Surrogate-model predictions

formula; method; remark; work of separation [J/m²]
cubic Nb(110)/cubic KMgF3(110) interface; ML-estimated r2SCAN+rVV10; this method failed a lab check: work of separation; 0.73
orthorhombic BiTi8O7(010)/trigonal SrMg2As2(0001) interface; ML-estimated r2SCAN+rVV10; this method failed a lab check: work of separation; 1.04
cubic LuIr2(111)/cubic LaRh2(111) interface; ML-estimated r2SCAN+rVV10; -; 4.07
monoclinic Ni3Sn4(001)/cubic CaTe(100) interface; ML-estimated r2SCAN+rVV10; this method failed a lab check: work of separation; 0.67
I4/m Ti4O5(100) on P63/mmc PdTe(10-11); ML-estimated r2SCAN+rVV10; -; 2.18
cubic ZnS(110)/cubic K3OI(100) interface; ML-estimated r2SCAN+rVV10; -; 0.95
orthorhombic YGe3(010)/trigonal CaCd2As2(10-11) interface; ML-estimated r2SCAN+rVV10; this method failed a lab check: work of separation; 1.13
hexagonal Ti2AlN(10-10)/hexagonal MoC(10-10) interface; ML-estimated r2SCAN+rVV10; -; 3.06
P63/mmc Ti3SiC2(0001) on I41/a CaZnF4(101); ML-estimated r2SCAN+rVV10; this method failed a lab check: work of separation; 3.02
tetragonal MnIr(110)/tetragonal Ti2N(210) interface; ML-estimated r2SCAN+rVV10; -; 4.19
cubic V3Ge(100)/rhombohedral KErS2(0001) interface; ML-estimated r2SCAN+rVV10; this method failed a lab check: work of separation; 0.39
rhombohedral BaTiF6(11-20)/cubic RuSi(100) interface; ML-estimated r2SCAN+rVV10; -; 0.49
cubic Ni3Si(111)/cubic Al(111) interface; ML-estimated r2SCAN+rVV10; -; 3.47
cubic PtIn2(110)/orthorhombic CsS(011) interface; ML-estimated r2SCAN+rVV10; this method failed a lab check: work of separation; 0.41
tetragonal Ta2Si(211)/rhombohedral RbErO2(10-14) interface; ML-estimated r2SCAN+rVV10; this method failed a lab check: work of separation; 1.25
P-3m1 PtTe2(0001) on Fm-3m ScSb(100); ML-estimated r2SCAN+rVV10; -; 0.48